# Estimates from a network trained on simulations for real and hypothetical materials (not calculations)

ML-HSE06 with spin–orbit coupling predicts that the AlGaN (Al content 56.25%)/MgZnO (Mg content 31.25%) interface on a (0001) GaN substrate (remark: this method failed a lab check) has a valence band offset E_v(first layer) − E_v(second layer) of -0.1 eV.
ML-r2SCAN with HSE06's shift gives amorphous silicon magnesium oxynitride (Si₀.₆₆Mg₀.₃₄O₁.₁₄₆N₀.₃₄₂) (remark: a learned potential made the glass; this method failed a lab check) an estimated optical band gap (Tauc) of 5.5 eV.